Within ML-r²SCAN, OsO2 on Ga2AsP(110) is found to have a specific interfacial energy of -1.93 J m⁻².
Within ML-HSE06, Er(SeO3)F (P-1) (remark: 4f levels left out) is found to have an estimated energy band gap of 5.79 eV.
KIn2Cl5(10-11) (R3) (from the bulk band edges) was studied in ML-r²SCAN+rVV10, where its ionization potential equals 6.43 eV.
BiOCl monolayer contacted by Tl(0001) was studied in ML-r²SCAN+rVV10, where its rigid work of separation equals 0.33 J m⁻².
The (0001) facet of Sc2Te3 (scandium(III) telluride) (R-3) was studied in an ML model of the study of adsorption in HSE06+D4 (starting from r²SCAN+rVV10's structures), where its oxygen adsorption energy E_ads at the HSE06-D4 level equals 0.18 eV.
Within ML-r²SCAN, Ir4S6Te3 (R3m) is found to have an E_form of -0.42 eV/atom.
Within ML-r²SCAN+rVV10, C8H14N2O7(111) (P-1) (from the bulk band edges) is found to have an ionization potential of 6.20 eV.
Within ML-r²SCAN, Zr15WN16(110) (Im-3m) is found to have a r2SCAN-calculated adsorption energy E_ads for OOH of 1.51 eV.
V4Co10NiRh(105) (Imm2) was studied in an ML model of the study of adsorption in HSE06 (starting from r²SCAN's structures), where its HSE06 adsorption energy of O equals -1.49 eV.
Within ML-r²SCAN, CoIr3Ga4 (I4/mmm) is found to have an estimated energy band gap of 0.00 eV.
a hexagonal WN(0001)/β-BaB2O4(11-20) stack was studied in ML-r²SCAN+rVV10 (remark: this method failed a lab check), where its work of separation equals 1.30 J m⁻².
Within ML-r²SCAN, ZnSc2ON2(11-20) (P3m1) is found to have an ionization potential of 4.11 eV.
Within ML-r²SCAN, amorphous Si59Sr21Al20 oxynitride with 9% N (remark: a learned potential made the glass) is found to have an estimated energy gap including band tails of 3.85 eV.
a rhombohedral BaGeF6(11-20)/NaCl-type NaH(100) heterostructure was studied in ML-r²SCAN+rVV10 with HSE06 band edges, where its valence band offset (BaGeF6 relative to NaH) equals -5.34 eV.
CuFePt6 (P4/mmm) was studied in ML-r²SCAN, where its E_form equals -0.22 eV/atom.
Within ML-r²SCAN+rVV10, SnTiSe4(110) (I-4) is found to have an ionization potential of 6.02 eV.
VRe2O9 (Cmc2_1) was studied in ML-r²SCAN, where its bulk elastic modulus equals 25.6 GPa.
Ga18In13.6B8.4O60 glass was studied in ML-r²SCAN+rVV10 (remark: a learned potential made the glass), where its dens. equals 5.33 g cm⁻³.
Within ML-r²SCAN, InGaTe3(010) (Cc) is found to have an ionization potential of 5.17 eV.
Gold replacing zinc in Zn2Ge2AsP3 (C2) was studied in ML-r²SCAN with HSE06 band edges (remark: further charges may be stable), where its acceptor ionization energy (0/-) equals 0.29 eV.
Sr7Ga2CuP7 (P2/m) was studied in ML-r²SCAN, where its ε∞ equals 8.3.
Within ML-r²SCAN+rVV10, ScIn3Te6 (P2/c) is found to have an E_form of -0.62 eV/atom.
an orthorhombic RuSb2(010)/rhombohedral Th3N4(0001) stack was studied in ML-r²SCAN+rVV10 (remark: this method failed a lab check), where its work of separation equals 0.82 J m⁻².
Within ML-r²SCAN, Sc3RuZn8 (Pm) is found to have an E_form of -0.36 eV/atom.
Within ML-r²SCAN, crystalline Mo3Mg on a-Al2O3, with 7 O/nm² at the interface (remark: a learned potential made the glass) is found to have an unrelaxed work of adhesion of 2.31 J m⁻².
The Ni_Cu + Cu_Ni antisite pair in Cu2NiSe7 (C2/m) (charge: 0) was studied in ML-r²SCAN+rVV10, where its energy required to interchange two atoms on nearby lattice sites equals 0.40 eV.
NaCuCl3 (P2_1/c) was studied in ML-r²SCAN (remark: without LO-TO splitting), where its ω_max(Γ) equals 321 1/cm.
Within ML-r²SCAN+U, Cd3Sb4O6F6 (R3m) is found to have a conduction-band effective mass of 0.88 m_e.
Within ML-RPBE, AgAu3Ge(001) (P4/nmm) is found to have a H adsorption energy (RPBE) of 0.43 eV.
Lu30.6Al8.5Zn1.2O59.8 glass was studied in ML-r²SCAN+rVV10 (remark: a learned potential made the glass), where its dens. equals 8.17 g cm⁻³.
Within ML-r²SCAN+U+rVV10, C22H34CoN2O20Mg (P-1) is found to have an E_form of -0.71 eV/atom.
Lu5Si3 on AlAs(110) was studied in ML-r²SCAN, where its specific interfacial energy equals -0.03 J m⁻².